Estimated by a model fitted to DFT

| Formula | Symmetry | Case | Method | Result |
|---|---|---|---|---|
| 4H-SiC | - | nearest-neighbor pair of a Be atom at an interstitial site and Zn on the C site | ML-estimated HSE06 | binding energy (positive if they attract) (Fermi level at the conduction band's bottom) 0.94 eV |
| zinc-blende ZnS | - | C_i interstitial beside In at a Zn site | surrogate HSE06 | fixed-charge binding energy for In_Zn(+1) + C_i(+2) → In_Zn–C_i(+3) -0.92 eV |
| α-Al2O3 | R-3c | complex of copper at an aluminum site and a vacant aluminum site | ML-predicted HSE06 | binding energy (positive if they attract) (between neutral defects) 0.84 eV |
| bulk 2H-MoS2 | - | Ag_Mo-Co_i complex | estimated HSE06 | binding energy (attraction positive) for Ag_Mo(-2) + Co_i(+1) → Ag_Mo–Co_i(-1) 1.22 eV |
| c-Si | - | chlorine atom at an interstitial site beside silver in place of one silicon atom | estimated HSE06 | energy released by the reaction Ag_Si(-1) + Cl_i(0) → Ag_Si–Cl_i(-1) 1.45 eV |
| bixbyite In2O3 | - | Sb substituting for In beside P on the O site | surrogate HSE06 | binding energy (positive if they attract) (between neutral defects) 1.94 eV |
| polar orthorhombic HfO2 | - | nearest-neighbour pair of the O monovacancy and a single Nb atom replacing Hf | estimated HSE06 | binding energy (positive if they attract) (Nb_Hf(+1) + v_O(+2) → Nb_Hf–v_O(+3)) 0.01 eV |
| wurtzite GaN | - | Fe on Ga's site next to Na on Ga's site | estimated HSE06 | energy released by the reaction Fe_Ga(0) + Na_Ga(-2) → Fe_Ga–Na_Ga(-2) 0.13 eV |
| crystalline InGaZnO4, with Ga and Zn ordered in rows | - | P at a site normally held by Ga in the first coordination shell of the N_O substitutional defect | ML-estimated HSE06 | binding energy when E_F lies at mid-gap 0.87 eV |
| β-Si3N4 | P63/m | Hf-on-Si substitution with interstitial Li as its nearest neighbour | ML-HSE06 | binding energy of the complex formed via Hf_Si(-1) + Li_i(-1) → Hf_Si–Li_i(-2) 0.83 eV |
| zircon-type HfSiO4 | - | nearest-neighbor pair of As replacing a Si atom and substitutional Al on the Si sublattice | ML-estimated HSE06 | complex binding energy, Al_Si(-1) + As_Si(+1) → Al_Si–As_Si(0) 0.34 eV |
| rutile TiO2 | - | Li on Ti's site next to interstitial N | ML-predicted HSE06 | pair binding energy (Li_Ti(-3) + N_i(0) → Li_Ti–N_i(-3)) 0.29 eV |
| cubic InP | F-43m | beryllium at an indium site next to yttrium replacing an indium atom | estimated HSE06 | fixed-charge binding energy (q = -1) 0.1 eV |
| α-quartz SiO2 | - | Mg_Si substitutional defect directly beside an extra Na atom between lattice sites | ML-HSE06 | binding energy (positive if they attract) (between neutral defects) 6.93 eV |
| 2H-WSe2 | P63/mmc | F on Se's site next to a vacancy of Se | ML-estimated HSE06 | complex binding energy for total charge 0 0.5 eV |
| wurtzite AlN | - | C replacing an Al atom paired with Si in place of one Al atom | ML-estimated HSE06 | association energy for C_Al(0) + Si_Al(+1) → C_Al–Si_Al(+1) 0.58 eV |
| zinc-blende SiGe | F-43m | one In atom in place of a host Si atom directly beside Sn substituting for Ge, an ordered alloy | surrogate HSE06 | charge-conserving binding energy for In_Si(-1) + Sn_Ge(0) → In_Si–Sn_Ge(-1) -0.08 eV |
| Hf0.5Zr0.5O2 in hafnia's polar orthorhombic form, with Hf and Zr in alternate (001) planes | - | As substituting for O with the Cu interstitial as its nearest neighbour | ML-estimated HSE06 | charge-conserving binding energy for As_O(+3) + Cu_i(+2) → As_O–Cu_i(+5) -0.46 eV |
| CuAu-type InGaAs2 | - | 1NN complex of Ba occupying one Ga site with one Cd atom in place of a host Ga atom, an ordered alloy | surrogate HSE06 | binding energy (positive if they attract) (Ba_Ga(0) + Cd_Ga(-1) → Ba_Ga–Cd_Ga(-1)) 0.07 eV |
| hexagonal BN | - | Sc substituting for B next to a Li interstitial | ML-HSE06 | binding energy in the neutral charge state 2.16 eV |
| diamond | - | nearest-neighbour pair of substitutional P on the C site and substitutional In on the C site | ML-HSE06 | binding energy (positive if they attract) (between neutral defects) 2.9 eV |
| hexagonal La2O3 | P-3m1 | magnesium substituting for lanthanum next to a chlorine interstitial | ML-HSE06 | energy gain upon Mg_La(-1) + Cl_i(-1) → Mg_La–Cl_i(-2) 0.47 eV |
| zinc-blende CdTe | - | Ge occupying one Cd site with Ga occupying one Cd site as its nearest neighbour | ML-estimated HSE06 | binding energy (positive if they attract) (Ga_Cd(+1) + Ge_Cd(+2) → Ga_Cd–Ge_Cd(+3)) -0.41 eV |
| wurtzite ZnO | - | Cl in place of one O atom beside a Be_Zn substitution | ML-predicted HSE06 | binding energy (positive if they attract) (Be_Zn(0) + Cl_O(+1) → Be_Zn–Cl_O(+1)) 0.41 eV |
| tetragonal SrTiO3 | I4/mcm | W replacing a Sr atom beside Mo substituting for Ti | surrogate HSE06 | binding energy of the 0 complex 0.42 eV |
| monoclinic ZrO2 | - | Nb on Zr's site next to interstitial Cu | ML-HSE06 | binding energy (positive if they attract) (Nb_Zr(-1) + Cu_i(+1) → Nb_Zr–Cu_i(0)) 0.65 eV |
| bulk 2H-WS2 | - | arsenic in place of one sulfur atom next to tantalum replacing a tungsten atom | surrogate HSE06 | binding energy (positive if they attract) (As_S(0) + Ta_W(-1) → As_S–Ta_W(-1)) -0.09 eV |
| zinc-blende AlAs | - | first-neighbour pair formed by the La_Al substitutional defect and substitutional Li on the Al site | ML-HSE06 | binding energy (positive if they attract) (Fermi level at mid-gap) 0.13 eV |
| zircon, ZrSiO4 | - | N on the O sublattice and Li on the Zr sublattice on neighbouring sites | ML-predicted HSE06 | neutral-state association energy 3.69 eV |
| diamond-cubic Ge | Fd-3m | Ga on Ge's site next to Pt on Ge's site | ML-predicted HSE06 | binding energy at E_F = the conduction band's bottom -0.13 eV |
| monoclinic gallium sesquioxide | - | Mo substituting for Ga adjacent to an interstitial vanadium atom | estimated HSE06 | binding energy (positive if they attract) (Fermi level at the host's own trapped hole's level) -2.93 eV |
| Si2N2O | Cmc21 | Sb replacing a Si atom next to a N vacancy | estimated HSE06 | equilibrium binding energy at the valence band's top 0.05 eV |